{"compound": "C16H14S4", "space_group": "Cc", "system": "S on C's site", "method": "ML-HSE06", "remark": "further charges may be stable", "ε(+/0) − Ev [eV]": 0.2}
{"compound": "tetragonal barium trisulfide", "space_group": "P-421m, no. 113", "system": "F_S", "method": "ML-HSE06", "remark": "further charges may be stable", "ε(+/0) − Ev [eV]": 0.4}
{"compound": "triclinic niobium trisulfide", "space_group": "P-1, no. 2", "system": "F_S", "method": "ML-HSE06", "remark": "further charges may be stable", "ε(+/0) − Ev [eV]": 0.3}
{"compound": "orthorhombic CuNaSe2", "space_group": "Pnnm, no. 58", "system": "Cl_Se", "method": "ML-r2SCAN with HSE06 band edges", "remark": "further charges may be stable", "ε(+/0) − Ev [eV]": 0.6}
{"compound": "monoclinic Na5RhSe8Ti2", "space_group": "C2/m, no. 12", "system": "Na_Rh", "method": "ML-DD-RSH-CAM", "remark": "further charges may be stable", "ε(+/0) − Ev [eV]": 0.3}
{"compound": "ZnSnAsP", "space_group": "I212121", "system": "Sb on Sn's site", "method": "ML-r2SCAN with HSE06 band edges", "remark": "further charges may be stable", "ε(+/0) − Ev [eV]": 1.0}
{"compound": "orthorhombic Cd4OSe3", "space_group": "Pmn21, no. 31", "system": "O_i", "method": "ML-r2SCAN+rVV10 with HSE06 band edges", "remark": "further charges may be stable", "ε(+/0) − Ev [eV]": 0.5}
{"compound": "Cr2TiO8", "space_group": "P213", "system": "Nb on Ti's site", "method": "ML-DD-RSH-CAM", "remark": "further charges may be stable", "ε(+/0) − Ev [eV]": 3.2}
{"compound": "triclinic LaN3Nd3O24SbSi4", "space_group": "P1, no. 1", "system": "Se_Sb", "method": "ML-HSE06", "remark": "further charges may be stable; 4f levels left out", "ε(+/0) − Ev [eV]": 1.8}
{"compound": "cubic mercury selenide", "space_group": "F-43m, no. 216", "system": "Va_Hg", "method": "ML-r2SCAN+rVV10 with HSE06 band edges", "remark": "further charges may be stable", "ε(+/0) − Ev [eV]": 0.1}
{"compound": "orthorhombic AlCa3P3", "space_group": "Pnma, no. 62", "system": "Mg_Ca", "method": "ML-r2SCAN with HSE06 band edges", "remark": "further charges may be stable", "ε(+/0) − Ev [eV]": 0.0}
{"compound": "rhombohedral In3O7P", "space_group": "R-3c, no. 167", "system": "Sn_In", "method": "ML-r2SCAN with HSE06 band edges", "remark": "further charges may be stable", "ε(+/0) − Ev [eV]": 3.6}
{"compound": "rhombohedral magnesium metagermanate", "space_group": "R-3, no. 148", "system": "Li_Mg", "method": "ML-DD-RSH-CAM", "remark": "further charges may be stable", "ε(+/0) − Ev [eV]": 1.5}
{"compound": "cubic cobalt(II) sulfide", "space_group": "F-43m, no. 216", "system": "Va_S", "method": "ML-HSE06", "remark": "further charges may be stable", "ε(+/0) − Ev [eV]": 0.8}
{"compound": "monoclinic Cu2S2Se2SiZn", "space_group": "C2, no. 5", "system": "Fe_Si", "method": "ML-r2SCAN with HSE06 band edges", "remark": "further charges may be stable", "ε(+/0) − Ev [eV]": 0.2}
{"compound": "CsAu2F7", "space_group": "C2/c", "system": "Te on F's site", "method": "ML-HSE06", "remark": "further charges may be stable", "ε(+/0) − Ev [eV]": 2.1}
{"compound": "KTlO2", "space_group": "R-3m", "system": "Pb on Tl's site", "method": "ML-HSE06", "remark": "further charges may be stable", "ε(+/0) − Ev [eV]": 1.9}
{"compound": "orthorhombic AlGaO3", "space_group": "Pna21, no. 33", "system": "Ge_Al", "method": "ML-r2SCAN with HSE06 band edges", "remark": "further charges may be stable", "ε(+/0) − Ev [eV]": 5.1}
{"compound": "monoclinic FLuO3Zr", "space_group": "P21/m, no. 11", "system": "Va_O", "method": "ML-DD-RSH-CAM", "remark": "further charges may be stable", "ε(+/0) − Ev [eV]": 5.5}
{"compound": "monoclinic AcC2NdS7", "space_group": "C2/m, no. 12", "system": "Ge_S", "method": "ML-r2SCAN with HSE06 band edges", "remark": "further charges may be stable; 4f levels left out", "ε(+/0) − Ev [eV]": 1.4}
{"compound": "tetragonal AgAs2Ba2P3", "space_group": "I-42d, no. 122", "system": "P_Ag", "method": "ML-DD-RSH-CAM", "remark": "further charges may be stable", "ε(+/0) − Ev [eV]": 0.5}
{"compound": "trigonal strontium orthogermanate", "space_group": "P-3m1, no. 164", "system": "Va_O", "method": "ML-DD-RSH-CAM", "remark": "further charges may be stable", "ε(+/0) − Ev [eV]": 4.1}
{"compound": "Na2PbPuS4", "space_group": "P2/m", "system": "Na on Pb's site", "method": "ML-HSE06", "remark": "further charges may be stable", "ε(+/0) − Ev [eV]": 0.2}
{"compound": "orthorhombic Ag2HgS4Si", "space_group": "Pmn21, no. 31", "system": "Sb_Si", "method": "ML-HSE06", "remark": "further charges may be stable", "ε(+/0) − Ev [eV]": 1.3}